compound  functional  specific interface energy γi [J/m2]
Mg2La deposited on ZnSe(110)  ML-r2SCAN  -2.04
LaRh2 deposited on AlGaN2(10-10)  ML-r2SCAN  1.00